Estimated by a model fitted to DFT

## 4H-SiC, S on the Si site complexed with Ge on the Si site
ML-HSE06 results
pair binding energy for neutral pair from neutral constituents (positive = bound): 0.04 eV

## zinc-blende AlAs in F-43m, Na on Al's site next to Ti on Al's site
ML-HSE06 results
pair binding energy for (Na_Al–Ti_Al)^{0} formed from Na_Al^{-} + Ti_Al^{+} (positive = bound): 0.57 eV

## monoclinic HfO2 in P2_1/c, Mn interstitial complexed with Si on the Hf site
ML-HSE06 results
pair binding energy for (Si_Hf–Mn_i)^{2+} formed from Si_Hf^{0} + Mn_i^{2+} (positive = bound): 1.55 eV

## alpha-quartz SiO2 in P3221, P on Si's site next to Sr on Si's site
ML-estimated HSE06 results
pair binding energy for EF = Ev + Eg/2 (positive = bound): 2.58 eV

## α-SnO in P4/nmm, Ga on Sn's site next to Si on Sn's site
surrogate HSE06 results
pair binding energy for neutral pair from neutral constituents (positive = bound): 0.12 eV

## diamond cubic Si in Fd-3m, N on Si's site next to interstitial Li
surrogate HSE06 results
pair binding energy for p-type limit, EF = Ev (positive = bound): -0.15 eV

## hexagonal GaN, Mn interstitial complexed with C on the N site
surrogate HSE06 results
pair binding energy for p-type limit, EF = Ev (positive = bound): 1.29 eV

## wurtzite ZnO in P6_3mc, Cu on the Zn site complexed with As on the O site
surrogate HSE06 results
pair binding energy for (As_O–Cu_Zn)^{+} formed from As_O^{+} + Cu_Zn^{0} (positive = bound): 0.92 eV

## α-Ge, Ge interstitial complexed with substitutional Ga
estimated HSE06 results
pair binding energy for neutral pair from neutral constituents (positive = bound): 1.24 eV

## zincblende GaAs in F-43m, Ni interstitial complexed with a Ga-site vacancy
surrogate HSE06 results
pair binding energy for EF = Ev + Eg/2 (positive = bound): 1.55 eV

## monoclinic ZrO2, Li on the Zr site complexed with F on the O site
estimated HSE06 results
pair binding energy for (F_O–Li_Zr)^{2-} formed from F_O^{+} + Li_Zr^{3-} (positive = bound): 1.25 eV

## beta-Si3N4 in P63/m, Al on Si's site next to O on N's site
ML-estimated HSE06 results
pair binding energy for (Al_Si–O_N)^{0} formed from Al_Si^{-} + O_N^{+} (positive = bound): 1.3 eV

## sinoite (Si2N2O), Zr on the Si site complexed with P on the Si site
ML-estimated HSE06 results
pair binding energy for n-type limit, EF = Ec (positive = bound): -0.47 eV

## β-Ga2O3 in C2/m, P on O's site next to a vacancy of O
ML-estimated HSE06 results
pair binding energy for (P_O–V_O)^{+} formed from P_O^{-} + V_O^{2+} (positive = bound): 1.63 eV

## zinc-blende InP in F-43m, Mn on In's site next to Y on In's site
estimated HSE06 results
pair binding energy for (Mn_In–Y_In)^{-} formed from Mn_In^{-} + Y_In^{0} (positive = bound): 0.06 eV

## α-quartz GeO2, C on the O site complexed with Be on the Ge site
ML-HSE06 results
pair binding energy for (Be_Ge–C_O)^{3+} formed from Be_Ge^{0} + C_O^{3+} (positive = bound): 6.16 eV